GeSeS (space group P2₁/c, monoclinic), hydrogen dopant on a selenium site by ML-HSE06 (remark: further charges may be stable) -> transition level above valence band (+1/0) 1.32 eV
two-layer TaCoTe₃ by ML-r²SCAN+rVV10 (remark: this method failed a lab check) -> work of separation 0.339 J/m²
SrY₂Sn₉ (space group P4/mmm, tetragonal) by ML-r²SCAN -> plasma frequency 6.06 eV
RaPtO₂ (space group C2/m, monoclinic) by ML-r²SCAN -> formation energy -1.71 eV/atom
In0.125Al0.6875Ga0.1875P0.625Sb0.375/In0.375Ga0.625As0.4375P0.5625 on GaAs(001) by ML-HSE06+SOC (remark: this method failed a lab check) -> electron barrier from the first layer into the second -0.14 eV
InMoO₃ (space group R3c, rhombohedral) by ML-r²SCAN+U -> mean linear thermal expansion at 300 K 5.4 ppm/K
CaGeAs₂ (space group I-42d, tetragonal) by ML-r²SCANh -> electronic permittivity 9.5
Ga₃W/Al₂O₃ by ML-r²SCAN (remark: a learned potential made the glass) -> unrelaxed work of separation 0.64 J/m²